Compound & Space group & Functional & Bulk modulus K [GPa] \\
\hline
Li2ScBO4 & I-4 & ML-r²SCAN & 116 \\
Na$_2$TiCl$_6$ & P$\bar{3}$m1 & ML-r2SCAN+U & 17 \\
TlNa$_7$(P$_2$O$_7$)$_4$ & P1 & ML-r²SCAN & 42 \\
Sr$_4$SbAsO & I4mm & ML-r2SCAN+rVV10 & 47 \\